ML-DFT-r2SCAN gives Sr2CaTb2Lu4Au3C3 [P4/mmm] a VLT (10 nm film) of 39.8 %.